Properties predicted by machine learning

Within ML-r2SCAN with HSE06 band edges, the Na vacancy in NaBeN (P21/c) (in the growth that favours it most) (remark: further charges may be stable) is found to have a formation energy with Fermi level in mid gap of 1.5 eV.

Within ML-r2SCAN+rVV10 with HSE06 band edges, the interface between CuPd (110) and scheelite-structured SrMoO4 (112) is found to have an electron barrier of 1.4 eV.

Within ML-DFT (r2SCAN), a crystalline Zr3W/a-Al2O3 gate stack (remark: a learned potential made the glass; this method failed a lab check) is found to have an effective work function of 3.6 eV.

β-Al0.25In0.25Ga1.5O3/β-Al0.75In0.5Ga0.75O3 on β-Al0.25Ga1.75O3(010) was studied in an ML model of a dielectric-dependent hybrid with spin–orbit coupling (remark: this method failed a lab check), where its electron barrier from the first layer into the second equals -0.1 eV.

amorphous Ta0.6Ge0.4O2.3 on 4H-SiC was studied in ML-r2SCAN with hybrid band edges (remark: a learned potential made the glass; this method failed a lab check), where its electron barrier equals 0.7 eV.

Within ML-DFT (r2SCAN), the Mg2Al3Si (11-23) surface (P63/mmc) is found to have a surface energy of 0.8 J/m².

Within ML-DFT (r2SCAN), a dilute Ag solute in Mn (P4132) is found to have a heat of solution from its element of 0.5 eV.

the interface between Rh (111) and rutile-structured MgF2 (100) was studied in ML-r2SCAN+rVV10 (remark: this method failed a lab check), where its work of separation equals 0.4 J/m².

Within ML-r2SCAN+rVV10, the Na2PdSe2 (011) surface (Immm) is found to have an ionization potential of 4.1 eV.

Within ML-DFT (r2SCAN), BiNbO4 (bismuth orthoniobate) (P63) is found to have an electronic permittivity of 5.3.

Within ML-r2SCAN+U, CeH2CCr2O6 (C2/m) (at 300 K) is found to have an isotopically pure lattice thermal conductivity of 6 W/(m K).

Cu2NiIrO6 (P1) was studied in ML-r2SCAN+U (remark: without LO-TO splitting), where its top optical phonon equals 682 cm⁻¹.